Output of a DFT surrogate (not first-principles results).

At the ML-r2SCAN+U shifted to the HSE06 gap level, Li13NpMo3F27 in C2/c shows an efficiency of an ideal solar cell 0.5 μm thick by direct absorption of 0.7 %.
According to ML-r2SCAN+rVV10 shifted to the HSE06 gap, Rb2KSbS4 in R-3m has an efficiency of an ideal solar cell 0.5 μm thick by direct absorption of 1.4 %.
According to ML-r2SCAN+rVV10 shifted to the HSE06 gap, Ga2TeSe2 in I41md has an efficiency of an ideal solar cell 0.5 μm thick by direct absorption of 8.8 %.
According to ML-r2SCAN shifted to the HSE06 gap, Sr2Ca(BO3)2 in R-3m has an efficiency of an ideal solar cell 0.5 μm thick by direct absorption of 0.0 %.
At the ML-r2SCAN+rVV10 shifted to the HSE06 gap level, Rb3Ca2Hg4Br15 in Immm shows an efficiency of an ideal solar cell 0.5 μm thick by direct absorption of 4.3 %.
According to ML-r2SCAN shifted to the HSE06 gap, ZnNbO3F in C2/m has an efficiency of an ideal solar cell 0.5 μm thick by direct absorption of 0.0 %.
According to ML-r2SCAN shifted to the HSE06 gap, K4Ba2Ge3As3N3 in P-1 has an efficiency of an ideal solar cell 0.5 μm thick by direct absorption of 21.6 %.
According to ML-r2SCAN shifted to the HSE06 gap, BaAgScSe3 in C2/m has an efficiency of an ideal solar cell 0.5 μm thick by direct absorption of 15.7 %.
According to ML-r2SCAN+rVV10 shifted to the HSE06 gap, ZnMo4N4H2S6 in Pbcn has an efficiency of an ideal solar cell 0.5 μm thick by direct absorption of 19.4 %.
At the ML-r2SCAN shifted to the HSE06 gap level, Cs2CdNp3O12 in C2/m shows an efficiency of an ideal solar cell 0.5 μm thick by direct absorption of 3.1 %.
At the ML-r2SCAN+U shifted to the HSE06 gap level, Li4FeRh5O11 in P63/mmc shows an efficiency of an ideal solar cell 0.5 μm thick by direct absorption of 12.0 %.
At the ML-r2SCAN shifted to the HSE06 gap level, Ho3CuSiTe7 in P63 shows an efficiency of an ideal solar cell 0.5 μm thick by direct absorption of 20.7 %.
According to ML-r2SCAN shifted to the HSE06 gap, RaVAsO6 in P312 has an efficiency of an ideal solar cell 0.5 μm thick by direct absorption of 2.1 %.
At the ML-r2SCAN shifted to the HSE06 gap level, Fr2KScF6 in Fm-3m shows an efficiency of an ideal solar cell 0.5 μm thick by direct absorption of 0.0 %.
According to ML-r2SCAN+U shifted to the HSE06 gap, Co2InSnF6 in R3 has an efficiency of an ideal solar cell 0.5 μm thick by direct absorption of 0.4 %.
According to ML-r2SCAN+rVV10 shifted to the HSE06 gap, C10H9CuN3O6PAs in P-1 has an efficiency of an ideal solar cell 0.5 μm thick by direct absorption of 0.3 %.
According to ML-r2SCAN shifted to the HSE06 gap, AgBaAsO4 in I-4 has an efficiency of an ideal solar cell 0.5 μm thick by direct absorption of 0.1 %.
According to ML-r2SCAN shifted to the HSE06 gap, Gd2Bi4O9 in I4/m has an efficiency of an ideal solar cell 0.5 μm thick by direct absorption of 1.9 %.
At the ML-r2SCAN+rVV10 shifted to the HSE06 gap level, SrY2Se4 in Cmcm shows an efficiency of an ideal solar cell 0.5 μm thick by direct absorption of 9.4 %.
At the ML-r2SCAN+rVV10 shifted to the HSE06 gap level, C13H12IrN3S2 in P-1 shows an efficiency of an ideal solar cell 0.5 μm thick by direct absorption of 10.9 %.
According to ML-r2SCAN+rVV10 shifted to the HSE06 gap, C4H12O14Ga2Mg in P-1 has an efficiency of an ideal solar cell 0.5 μm thick by direct absorption of 0.0 %.
At the ML-r2SCAN+rVV10 shifted to the HSE06 gap level, cesium hexabromotantalate(V) in R-3 shows an efficiency of an ideal solar cell 0.5 μm thick by direct absorption of 6.0 %.
At the ML-r2SCAN shifted to the HSE06 gap level, Cs2Zr(BO3)2 in R-3m shows an efficiency of an ideal solar cell 0.5 μm thick by direct absorption of 0.0 %.
According to ML-r2SCAN+rVV10 shifted to the HSE06 gap, Cs2Th2Te5 in Cmce has an efficiency of an ideal solar cell 0.5 μm thick by direct absorption of 17.4 %.
According to ML-r2SCAN+rVV10 shifted to the HSE06 gap, Al4B2Mo3O18 in C2 has an efficiency of an ideal solar cell 0.5 μm thick by direct absorption of 0.0 %.
At the ML-r2SCAN+rVV10 shifted to the HSE06 gap level, C12H14ClN4O7Re in P-1 shows an efficiency of an ideal solar cell 0.5 μm thick by direct absorption of 0.1 %.
At the ML-r2SCAN+U shifted to the HSE06 gap level, CuMg30VO32 in Pmmm shows an efficiency of an ideal solar cell 0.5 μm thick by direct absorption of 7.3 %.
At the ML-r2SCAN shifted to the HSE06 gap level, Mn3NiAg2Sn3S11 in P-1 shows an efficiency of an ideal solar cell 0.5 μm thick by direct absorption of 26.0 %.
At the ML-r2SCAN+rVV10 shifted to the HSE06 gap level, SrCaPbI6 in P21/c shows an efficiency of an ideal solar cell 0.5 μm thick by direct absorption of 0.1 %.
At the ML-r2SCAN shifted to the HSE06 gap level, Li2Mg3H8 in Cmce shows an efficiency of an ideal solar cell 0.5 μm thick by direct absorption of 0.0 %.
According to ML-r2SCAN shifted to the HSE06 gap, Li2BiPuF8 in I-4 has an efficiency of an ideal solar cell 0.5 μm thick by direct absorption of 0.1 %.
At the ML-r2SCAN shifted to the HSE06 gap level, RbTbV4O12 in P21/c shows an efficiency of an ideal solar cell 0.5 μm thick by direct absorption of 0.0 %.